Q: What does ML-r2SCAN+rVV10 give for amorphous Ni40La28Hf24Lu8 oxide (remark: a learned potential made the glass)?
A: The modulus of elasticity in tension is 102 GPa.